Approximate values from a learned model for possibly hypothetical materials.

Formula & Theory & Remark & E-modulus [GPa] \\
\hline
non-crystalline Zr$_{28}$Si$_{64}$H$_{8}$ (at.%, density 2.462 g/cm³) & ML-r2SCAN+rVV10 & a learned potential made the glass & 130 \\
non-crystalline In$_{2}$O$_{3}$–Ga$_{2}$O$_{3}$–SnO$_{2}$ (40.5 mol% In$_{2}$O$_{3}$, 24.8 mol% Ga$_{2}$O$_{3}$, 34.7 mol% SnO$_{2}$) & ML-r2SCAN+rVV10 & a learned potential made the glass & 115 \\
amorphous Si45Al30Hf25 oxide & ML-r2SCAN+rVV10 & a learned potential made the glass & 96 \\
a-W$_{75}$Al$_{25}$ & ML-DFT (r2SCAN) & a learned potential made the glass; the modulus is about 15% above a fully relaxed glass's & 213 \\
a-Zr$_{70}$C$_{30}$ (density 2.467 g/cm³) & ML-r2SCAN+rVV10 & a learned potential made the glass & 130 \\
a-Co$_{75}$Ta$_{16}$P$_{9}$ (at.%) & ML-DFT (r2SCAN) & a learned potential made the glass; the modulus is about 15% above a fully relaxed glass's & 171 \\
non-crystalline Si$_{26}$P$_{60}$C$_{14}$ (at.%, density 2.340 g/cm³) & ML-r2SCAN+rVV10 & a learned potential made the glass & 104 \\
non-crystalline (ZrO$_{2}$)$_{0.675}$(Al$_{2}$O$_{3}$)$_{0.212}$(Ta$_{2}$O$_{5}$)$_{0.113}$ & ML-r2SCAN+rVV10 & a learned potential made the glass & 135 \\
a-Fe$_{70}$Co$_{10}$Si$_{3}$B$_{17}$ (at.%) & ML-DFT (r2SCAN) & a learned potential made the glass; the modulus is about 15% above a fully relaxed glass's & 171 \\
non-crystalline (In$_{2}$O$_{3}$)$_{0.242}$(SiO$_{2}$)$_{0.335}$(GeO$_{2}$)$_{0.261}$(ZnO)$_{0.161}$ & ML-r2SCAN+rVV10 & a learned potential made the glass & 84 \\
non-crystalline Nb$_{17}$P$_{83}$ (at.%) & ML-DFT (r2SCAN) & a learned potential made the glass; the modulus is about 15% above a fully relaxed glass's & 75 \\
non-crystalline (HfO$_{2}$)$_{0.438}$(SiO$_{2}$)$_{0.312}$(ZrO$_{2}$)$_{0.208}$(B$_{2}$O$_{3}$)$_{0.042}$ & ML-r2SCAN+rVV10 & a learned potential made the glass & 105 \\
amorphous Ti48Nb41Sc6Zr5 oxide & ML-r2SCAN+rVV10 & a learned potential made the glass & 99 \\
non-crystalline (Al$_{2}$O$_{3}$)$_{0.296}$(SiO$_{2}$)$_{0.519}$(Nb$_{2}$O$_{5}$)$_{0.185}$ & ML-r2SCAN+rVV10 & a learned potential made the glass & 81 \\
a-Fe$_{31}$W$_{21}$Nb$_{17}$B$_{31}$ (at.%) & ML-DFT (r2SCAN) & a learned potential made the glass; the modulus is about 15% above a fully relaxed glass's & 219 \\
amorphous Co76P14Sc10 & ML-DFT (r2SCAN) & a learned potential made the glass; the modulus is about 15% above a fully relaxed glass's & 145 \\